Surrogate-model predictions

AgBr(100) [Fm-3m] with a TbN(100) [Fm-3m] overlayer | ML-r2SCAN+rVV10 | work of separation (WoS) 0.89 J/m^2